Machine-learning estimates, not calculations

{"compound": "zinc-blende InP", "system": "Nb replacing an In atom beside Mg substituting for In", "method": "estimated HSE06", "association energy for Mg_In(-1) + Nb_In(+1) → Mg_In–Nb_In(0) [eV]": 0.31}
{"compound": "wurtzite ZnO", "system": "Zr_Zn-Na_i pair", "method": "ML-HSE06", "complex binding energy for total charge +1 [eV]": -0.65}
{"compound": "bixbyite In2O3", "space_group": "Ia-3", "system": "Na on In's site next to Y on In's site", "method": "surrogate HSE06", "binding energy for all-neutral constituents [eV]": 0.22}
{"compound": "zinc-blende ZnS", "system": "Sc_Zn substitutional defect directly beside Cr at an interstitial site", "method": "ML-predicted HSE06", "binding energy of the pair in charge state 0 [eV]": 0.87}
{"compound": "α-Al2O3", "system": "interstitial Co adjacent to interstitial H", "method": "estimated HSE06", "association energy for Co_i(+2) + H_i(+1) → Co_i–H_i(+3) [eV]": -0.61}
{"compound": "2H-WSe2", "system": "complex of fluorine in place of one selenium atom and substitutional sulfur on the selenium sublattice", "method": "ML-estimated HSE06", "binding energy (attraction positive) for F_Se(0) + S_Se(0) → F_Se–S_Se(0) [eV]": 0.15}
{"compound": "3C-SiC", "space_group": "F-43m", "system": "nearest-neighbor pair of sulfur in place of one carbon atom and nitrogen in place of one silicon atom", "method": "estimated HSE06", "binding energy associated with N_Si(0) + S_C(+2) → N_Si–S_C(+2) [eV]": 1.09}
{"compound": "Si2N2O", "space_group": "Cmc21", "system": "S_N-V_Si pair", "method": "ML-estimated HSE06", "neutral binding energy [eV]": 6.76}
{"compound": "m-HfO2", "system": "substitutional Cd on the Hf site in the first coordination shell of substitutional Zr on the Hf site", "method": "ML-predicted HSE06", "binding energy of the complex formed via Cd_Hf(-2) + Zr_Hf(0) → Cd_Hf–Zr_Hf(-2) [eV]": 0.07}
{"compound": "wurtzite AlN", "system": "single Al atom replacing N directly beside Ge substituting for Al", "method": "ML-predicted HSE06", "binding energy (positive if they attract) (Fermi level at mid-gap) [eV]": 1.1}
{"compound": "monoclinic ZrO2", "system": "nearest-neighbour pair of an extra N atom between lattice sites and F at a site normally held by O", "method": "ML-predicted HSE06", "energy gain upon F_O(+1) + N_i(-1) → F_O–N_i(0) [eV]": 0.51}
{"compound": "zinc-blende SiGe", "system": "nearest-neighbor pair of a Mn_i interstitial and an extra, interstitial Cu atom, an ordered alloy", "method": "estimated HSE06", "charge-neutral pair binding energy [eV]": 0.96}
{"compound": "α-quartz SiO2", "system": "Y_Si-Li_i complex", "method": "estimated HSE06", "association energy for Y_Si(-1) + Li_i(-1) → Y_Si–Li_i(-2) [eV]": 0.16}
{"compound": "cubic GaAs", "system": "Be_i-Co_i pair", "method": "ML-HSE06", "binding energy for E_F pinned at the valence band's top [eV]": -0.58}
{"compound": "bulk hexagonal BN", "system": "C replacing a B atom paired with a Hf_B substitution", "method": "estimated HSE06", "binding energy (positive if they attract) (C_B(-1) + Hf_B(-1) → C_B–Hf_B(-2)) [eV]": 1.39}
{"compound": "β-Ga2O3", "system": "Te on O's site next to interstitial Fe", "method": "surrogate HSE06", "binding energy (positive if they attract) (Te_O(0) + Fe_i(0) → Te_O–Fe_i(0)) [eV]": 0.23}
{"compound": "beta-Si3N4", "space_group": "#176", "system": "Mg replacing Si complexed with a vanadium interstitial", "method": "ML-predicted DFT-HSE06", "Eb (Mg_Si^2- + vanadium_i^1+ → (Mg_Si–vanadium_i)^1-, energy released on pairing) [eV]": 1.85}
{"compound": "rutile SnO2", "space_group": "P42/mnm", "system": "Be_Sn-Si_Sn complex", "method": "ML-HSE06", "binding energy (positive if they attract) (Fermi level at the valence band's top) [eV]": 0.8}
{"compound": "hafnon, HfSiO4", "system": "Ta-on-Si substitution directly beside the Ti-on-Hf substitution", "method": "ML-estimated HSE06", "binding energy (positive if they attract) (Ta_Si(+1) + Ti_Hf(-1) → Ta_Si–Ti_Hf(0)) [eV]": 0.78}
{"compound": "bixbyite Y2O3", "system": "Sr at a site normally held by Y as a nearest neighbour of Na occupying one Y site", "method": "surrogate HSE06", "binding energy (positive if they attract) (Na_Y(0) + Sr_Y(-1) → Na_Y–Sr_Y(-1)) [eV]": 0.57}
{"compound": "rhombohedral perovskite LaAlO3", "system": "Sn on the La site beside Ca substituting for La", "method": "ML-HSE06", "binding energy (positive if they attract) (Fermi level at the valence band's top) [eV]": 0.21}
{"compound": "c-BAs", "system": "Cd on B's site next to a vacancy of As", "method": "surrogate HSE06", "complex binding energy with E_F at the conduction band's bottom [eV]": 1.86}
{"compound": "α-GaN", "system": "extra Cl atom between lattice sites directly beside Ca at a site normally held by Ga", "method": "ML-HSE06", "pair binding energy for a Fermi level at mid-gap [eV]": 1.01}
{"compound": "bulk 2H-WS2", "system": "V_S defect directly beside P substituting for W", "method": "estimated HSE06", "defect-pair binding energy for P_W(-1) + v_S(0) → P_W–v_S(-1) [eV]": 0.23}
{"compound": "litharge-type SnO", "system": "As_O substitution paired with Ti substituting for Sn", "method": "estimated HSE06", "complex binding energy, As_O(-1) + Ti_Sn(0) + 2 h⁺ → As_O–Ti_Sn(+1) [eV]": 0.51}
{"compound": "germanium", "system": "P_Ge-Se_Ge complex", "method": "ML-estimated HSE06", "binding energy (positive if they attract) (P_Ge(+1) + Se_Ge(+2) + e⁻ → P_Ge–Se_Ge(+2)) [eV]": -0.08}
{"compound": "diamond cubic Si", "space_group": "Fd-3m", "system": "P on Si's site next to interstitial H", "method": "ML-predicted HSE06", "binding energy evaluated at the conduction band's bottom [eV]": 0.95}
{"compound": "HfZrO4", "space_group": "Pc", "system": "W substituting for Hf directly beside the Mg-on-Zr substitution, an ordered alloy", "method": "ML-HSE06", "binding energy of the complex formed via Mg_Zr(-2) + W_Hf(+2) → Mg_Zr–W_Hf(0) [eV]": 0.93}
{"compound": "alpha-quartz GeO2", "space_group": "P3121", "system": "Ti on Ge's site next to a vacancy of Ge", "method": "surrogate HSE06", "binding energy (positive if they attract) (Ti_Ge(0) + v_Ge(-2) → Ti_Ge–v_Ge(-2)) [eV]": 1.08}
{"compound": "zircon, ZrSiO4", "system": "Hf_Si-P_Si complex", "method": "ML-estimated HSE06", "Fermi-level-dependent binding energy at mid-gap [eV]": 0.13}
{"compound": "rock-salt MgO", "system": "manganese atom occupying a magnesium site paired with a vacancy on the oxygen site", "method": "ML-HSE06", "binding energy (positive if they attract) (Fermi level at the valence band's top) [eV]": -1.85}
{"compound": "zinc-blende GaSb", "system": "complex of Na in place of one Ga atom and Ti at a Ga site", "method": "surrogate HSE06", "binding energy for all-neutral constituents [eV]": 1.12}